# Output of a DFT surrogate for real and hypothetical materials

With ML-PBEsol, we obtain for HgIr2Te3 in P-3m1 a heat of formation of -0.13 eV/atom.
With ML-r²SCAN+U, we obtain for CrO$_6$TeY in P$\bar{3}$1c, No. 163 (remark: without LO-TO splitting) a highest phonon wavenumber at q = 0 (without LO–TO splitting) of 744 cm^-1.
With ML-r2SCAN, we obtain for Zr$_2$Pd$_2$Ga$_3$ intermetallic in C2/m, No. 12 a modulus of rigidity of 62 GPa.
With ML-r2SCAN, we obtain for Zr$_3$ZnIn$_2$Co$_3$ intermetallic in P2$_1$, No. 4 an unscreened plasma frequency of 1.72 eV.
With ML-r2SCAN, we obtain for YGa$_5$PdAu intermetallic in P$\bar{4}$m2, No. 115 an estimated band gap of 0.00 eV.
Calculations on BaSr(CO3)2 in P321 with ML-r2SCAN yield a compression modulus of 62 GPa.
Calculations on monolayer bismuth oxyiodide in contact with tin (101) with ML-r²SCAN+rVV10 with HSE06 band edges (remark: this method failed a lab check) yield an n-type barrier height of -0.37 eV.
Calculations on the (01$\bar{1}$) face of CaMo$_3$Se$_4$ (calcium molybdenum selenide) in P$\bar{1}$, No. 2 with an ML model of the study of adsorption in HSE06 (starting from r²SCAN+rVV10's structures) yield a ΔE$_{ads}$(CO) at the HSE06 level of -0.91 eV.
Calculations on U2GeRhN2 in I4/mmm with ML-r²SCAN, quasi-harmonic to first order yield a mean linear thermal expansion coefficient at 300 K from r2SCAN of 8.5 ppm/°C.
Calculations on an interstitial Au atom in AsDyOZn in P6$_3$mc, No. 186 with an ML model of the study of a defect (r²SCAN, against HSE06's band edges) (remark: further charges may be stable) yield a defect formation energy at mid-gap under the most favorable growth conditions of 2.57 eV.
With ML-r2SCAN, we obtain for amorphous SiO$_2$/HfO$_2$ with a mixed-oxide dipole layer (50% Sn, 50% Dy) (remark: a learned potential made the glass; this method failed a lab check; the HfO2 is largely crystalline) a threshold voltage shift of -0.199 V.
With ML-r²SCAN with hybrid band edges, we obtain for amorphous Ta$_{0.7}$Al$_{0.3}$O$_{1.85}$/4H-SiC (remark: a learned potential made the glass; this method failed a lab check) a conduction-band offset (insulator minus the semiconductor) of 0.40 eV.